Machine-learning estimates, not calculations

Q: What does ML-predicted r2SCAN+rVV10 give for the orthorhombic PtSi(100)/orthorhombic K2SO4(001) interface (remark: this method failed a lab check: work of separation)?
A: The ideal work of separation is 0.69 J/m2.

Task: estimate the ML-predicted r2SCAN+rVV10 result for the tetragonal Sr3Ti2O7(001)/cubic CsF(100) interface.
Answer: ideal work of separation 0.31 J/m2